# Learned estimates of DFT results for known or invented materials (not calculations)

| Compound | Space group | Functional | Result |
|---|---|---|---|
| LiFeF3 | Cmc21 | ML-HSE06 | estimated minimum direct energy gap 3.9 eV |
| Cs4K3AgF8 | R-3m | ML-r²SCAN shifted to the HSE06 gap | n at 589 nm 1.5 |
| Ba2Ti5ZnPd3Rh4 | Cm | ML-r2SCAN | √⟨v_F²⟩ 2.4 ×10⁵ m/s |
| Sr3V2O8 | Cmce | ML-r²SCAN+U and HSE06 | phonon contribution to the static permittivity 8 |